formula, functional, remark, φBp [eV]
"hexagonal WB₂(0001)/cubic Tl₂PtCl₆(100) Schottky contact, fit 3", ML-r2SCAN+rVV10 with HSE06 band edges, this method failed a lab check, 1.88
Fm-3m Pt(110) on I-42m Cu2HgSiTe4(001), ML-r2SCAN+rVV10 with HSE06 band edges, this method failed a lab check, 0.33